Estimates, from a fitted model

# ML-estimated formation enthalpy [eV per atom]; ML-estimated room-temperature thermal conductivity [W/m·K]; ML-estimated bulk modulus B [GPa]; ML-estimated volume per atom [Å³]; ML-estimated melting temperature [K]
Tl$_{3}$AgO$_{2}$ is -0.52, 1.12, 26.6, 21, 776
BaSn$_{4}$ is -0.45, 9.4, 38.2, 30, 889
Zn$_{13}$Au is -0.09, 62, 85, 15.1, 776
Ba$_{2}$Ca$_{2}$Sb$_{2}$O is -1.8, 1.04, 43.6, 30, 1660
Tl$_{2}$Co$_{0.03}$Cr$_{1.97}$O$_{7}$ is -1.6, 2.77, 46.6, 15.6, 1177
Ir4V2Se13 is -0.51, 3.02, 62, 19.9, 1352
Br$_{4}$MoO [P$\bar{1}$] is -0.9, 1.06, 12.6, 28, 442
FeF$_{4}$ is -2.0, 2.75, 18.5, 12.9, 517